Estimates from a network trained on simulations for materials that may not exist

B1 H10 Li4 Se3(100) slab (I2_13, No. 199)
functional: ML-r2SCAN
surface energy per unit area: 0.17 J/m²

Mn6 O12 Tl1(111) slab (P2/m, No. 10)
functional: ML-r2SCAN
surface energy per unit area: 0.74 J/m²